Task: estimate the ML-r2SCAN+rVV10 with HSE06 band edges result for I4/mcm CoSn2(101) on Pnma LaRhO3(110) (remark: this method failed a lab check).
Answer: electron barrier 0.81 eV

Q: What does ML-r2SCAN+rVV10 with HSE06 band edges give for R-3m PtCoO2(01-12) on R-3m KPrTe2(10-14) (remark: this method failed a lab check; 4f levels left out)?
A: The electron barrier is 0.92 eV.